Values estimated by a neural network for possibly hypothetical materials (not simulated directly):

PtSc8Zn2 (P212121, orthorhombic), neutral Va_Pt defect, Pt-rich by ML-DFT (r2SCAN) -> change in total magnetization 0.0 μB
O2Si (Pbcn, orthorhombic), neutral Va_O defect, O-rich by ML-DFT (r2SCAN) -> change in total magnetization 0.0 μB
MoIr3 (P63/mmc), neutral Mo vacancy, Mo-rich by ML-DFT (r2SCAN) -> change in total magnetization 0.0 μB
N2Tm3 (P-3m1, trigonal), neutral Va_N defect, N-rich by ML-DFT (r2SCAN) (remark: 4f moments left out) -> change in total magnetization 0.0 μB
O8SnZr3 (Immm, orthorhombic), neutral Va_O defect, O-rich by ML-DFT (r2SCAN) -> change in total magnetization 0.0 μB
Rh2TeV (I4/mmm, tetragonal), neutral Va_V defect, V-rich by ML-DFT (r2SCAN) -> change in total magnetization 2.2 μB
Fe3Ga3Rh (Pmm2, orthorhombic), neutral Va_Ga defect, Ga-rich by ML-DFT (r2SCAN) -> change in total magnetization 0.6 μB
Cu2Ru2Sc (I4/mmm, tetragonal), neutral Va_Ru defect, Ru-rich by ML-DFT (r2SCAN) -> change in total magnetization 0.0 μB
C34H18O20Ca5 (P-1, triclinic), neutral Va_C defect, C-rich by ML-r²SCAN+rVV10 -> change in total magnetization 0.0 μB
GeO2 (Pbca, orthorhombic), neutral Va_Ge defect, Ge-rich by ML-DFT (r2SCAN) -> change in total magnetization 0.0 μB
GdRe4Ge2 (Pnnm), neutral Ge vacancy, Ge-rich by ML-DFT (r2SCAN) -> change in total magnetization 0.0 μB
Na6O6U (R-3m, rhombohedral), neutral Va_Na defect, Na-rich by ML-DFT (r2SCAN) -> change in total magnetization 1.0 μB
cubic O7P2Zr (Pa-3, cubic), neutral Va_P defect, P-rich by ML-DFT (r2SCAN) -> change in total magnetization 1.0 μB
CoCu4Ho2Pt3 (R3, rhombohedral), neutral Va_Co defect, Co-rich by ML-DFT (r2SCAN) (remark: 4f moments left out) -> change in total magnetization 2.0 μB
ZrPd9Cd2 (P4/mmm), neutral Pd vacancy, Pd-rich by ML-DFT (r2SCAN) -> change in total magnetization 0.0 μB
Ca23O32Sn4Zn (Cmmm, orthorhombic), neutral Va_O defect, O-rich by ML-DFT (r2SCAN) -> change in total magnetization 0.0 μB
Te4Zr3 (C2/m, monoclinic), neutral Va_Te defect, Te-rich by ML-r²SCAN+rVV10 -> change in total magnetization 0.0 μB
OSe2P2 (P42mc), neutral O vacancy, O-rich by ML-DFT (r2SCAN) -> change in total magnetization 0.0 μB
WC (Pm-3m), neutral W vacancy, W-rich by ML-DFT (r2SCAN) -> change in total magnetization 0.0 μB
C5Nb4 (I4/m, tetragonal), neutral Va_C defect, C-rich by ML-DFT (r2SCAN) -> change in total magnetization 0.0 μB
CuZnAuO4 (Imma), neutral O vacancy, O-rich by ML-DFT (r2SCAN) -> change in total magnetization 0.0 μB
C4N7SrY (P63mc, hexagonal), neutral Va_C defect, C-rich by ML-DFT (r2SCAN) -> change in total magnetization 1.1 μB
Mg2V2O7 (P-1), neutral V vacancy, V-rich by ML-DFT (r2SCAN) -> change in total magnetization 1.0 μB
ordered Bi2Se0.5S2.5 (R-3m, rhombohedral), neutral Va_Se defect, Se-rich by ML-r²SCAN+rVV10 -> change in total magnetization 0.0 μB
Zr3TiC4 (R-3m), neutral C vacancy, C-rich by ML-DFT (r2SCAN) -> change in total magnetization 0.0 μB
Ag2AsBa2 (P4/mbm, tetragonal), neutral Va_Ba defect, Ba-rich by ML-DFT (r2SCAN) -> change in total magnetization 0.0 μB
Ga2LaRu3 (P6/mmm, hexagonal), neutral Va_Ga defect, Ga-rich by ML-DFT (r2SCAN) -> change in total magnetization 0.1 μB
Y6Ge4O17 (P2/c), neutral Ge vacancy, Ge-rich by ML-DFT (r2SCAN) -> change in total magnetization 0.0 μB
Ca2S9Sc6 (P63/mmc, hexagonal), neutral Va_S defect, S-rich by ML-r²SCAN+rVV10 -> change in total magnetization 0.0 μB
Hg4ZnS5 (R3m), neutral Hg vacancy, Hg-rich by ML-DFT (r2SCAN) -> change in total magnetization 0.0 μB
CaNiIn2 (Cmcm), neutral Ni vacancy, Ni-rich by ML-DFT (r2SCAN) -> change in total magnetization 0.0 μB
YTaO4 (P2/c), neutral O vacancy, O-rich by ML-DFT (r2SCAN) -> change in total magnetization 0.0 μB